crystal, space group, functional, incompressibility [GPa]
CsRh6Te2, No. 123, ML-r2SCAN+rVV10, 71
yttrium monocarbide (YC), No. 12, ML-r2SCAN, 74